Machine-learning estimates, not calculations

Within ML-estimated r2SCAN, the +2 state of S on O moving with a neighbouring V_O in tetragonal ZrO2 is found to have a migration barrier of 1.53 eV.
Within ML-HSE06, the 1NN complex of a single O vacancy with a single B atom replacing Hf in monoclinic HfO2 (space group P21/c) (remark: shallow levels aren't counted) is found to have a transition level for 0/-1 relative to the VBM of 4.39 eV.
An interstitial Ni atom paired with Fe substituting for Ga at nearest-neighbour distance in beta-Ga2O3 (space group C2/m) was studied in ML-predicted HSE06, where its binding energy with the Fermi level at the host's own trapped hole's level equals -0.34 eV.